Learned estimates of DFT results for real and hypothetical materials (not simulated directly):

[ML-r²SCAN, against HSE06's band edges] WO3 in Pnma, Nb on W's site: ionisation energy of the defect's deepest level with respect to the closer band edge = 0.97 eV